Estimates, from a fitted model

Each compound, then its ML-estimated formation energy [eV/atom]
Si3P4 = -0.23
H5NI2 = -0.37
Mn2S4O11 (P21/c) = -1.58
SrSn3 = -0.49
Sn0.893Mn0.047O (tin manganese oxide) = -1.49
cubic LaN0.376C0.564 (Fm-3m, no. 225) = -0.88
Pt0.995Se0.005 (platinum selenide) = 0.02
Pd3Si2 (palladium silicide) = -0.64
Te0.79Se0.21 = -0.03
MgSb (magnesium antimonide) = -0.37
cubic Ge0.77Sn0.23 (Fd-3m, no. 227) = 0.01
K4SnO3 (potassium tin oxide) = -1.52
Ho3In15Pd2 intermetallic = -0.47
bismuth monosulfide = -0.30
cubic K2TaBr6 (potassium tantalum bromide) (Fm-3m, no. 225) = -1.58
Li17Ge4 (lithium germanide) = -0.33